Estimates, from a fitted model

ML-estimated static dielectric constant:
La2O9SiZr2 | 18.2
NaNbSn3O9 | 22.5
Si0.96Ga0.04 | 11.9
BrCl | 4.03
Ba2GdAsO6 | 18.9
EuMnNbO6 | 25.9
Yb6TiO11 | 21.3
ZrTa2CoO8 | 26.3
TmYO3 | 16.5
HoSbO4 | 13.6
Ge2SI12 | 7.7
Pr2Cr2PbO7 | 32.3
PrHoO3 | 23.8
Mg3Ta2O8 | 11.2
CdRuSeO6 | 13.4
SrSi0.06C0.94O3 | 8.2
YbB3H6O9 | 6.9
CsHoP2H2CO7 | 6.8
Sb0.5La0.5VO4 (I41/amd, #141) | 13.4
CuGa0.34Cr0.66S2 | 13.9
LiZnAsO4 | 6.6
Ca3Pb4F20 | 6.0
BaC2O2Cl2 | 6.0
BSbO4 | 7.4
LaSmO3 | 28.1
BaMg(GeO3)2 (C2/c, #15) | 9.0
Ba4V6Cu5O24 | 11.6
Sr4Y2Cu3Cl4O8 | 11.5
Re0.0025Ti0.2475Zr0.25Ge0.25Sn0.25O2 | 24.7
TlZnNO (Pca21, #29) | 15.5
FeAs2S4 | 15.3